Cr(110) bonded to Ta2C(01−12); ML-r2SCAN+rVV10 (remark: this method failed a lab check); work of interfacial separation per unit area: 3.7 J/m2
AgMg(110) bonded to corundum-structured Al2O3(01−12); ML-r2SCAN+rVV10 (remark: this method failed a lab check); work of interfacial separation per unit area: 1.2 J/m2
Bi(0001) bonded to Ta2C(01−12); ML-r2SCAN+rVV10 (remark: this method failed a lab check); work of interfacial separation per unit area: 2.0 J/m2
In(101) bonded to LaScO3(010); ML-r2SCAN+rVV10 (remark: this method failed a lab check); work of interfacial separation per unit area: 1.2 J/m2
Ir(001) bonded to WO3(010); ML-r2SCAN+rVV10 (remark: this method failed a lab check); work of interfacial separation per unit area: 0.8 J/m2
Pt(001) bonded to CoSi(001); ML-r2SCAN+rVV10 (remark: this method failed a lab check); work of interfacial separation per unit area: 4.4 J/m2
RuAl(110) bonded to B-terminated NbB2(0001); ML-r2SCAN+rVV10 (remark: this method failed a lab check); work of interfacial separation per unit area: 4.4 J/m2
AgMg(110) on Sr2TiO4(001) (K2NiF4 structure); ML-r2SCAN+rVV10 (remark: this method failed a lab check); work of interfacial separation per unit area: 0.9 J/m2
Sr(111) bonded to VN(001); ML-r2SCAN+rVV10 (remark: this method failed a lab check); work of interfacial separation per unit area: 1.3 J/m2
AgMg(110) bonded to NbSi2(0001); ML-r2SCAN+rVV10 (remark: this method failed a lab check); work of interfacial separation per unit area: 2.3 J/m2
K(110) bonded to Na2O(111); ML-r2SCAN+rVV10 (remark: this method failed a lab check); work of interfacial separation per unit area: 0.2 J/m2
K(110) on Mo-ended MoC(0001) (tungsten carbide structure); ML-r2SCAN+rVV10 (remark: this method failed a lab check); work of interfacial separation per unit area: 1.0 J/m2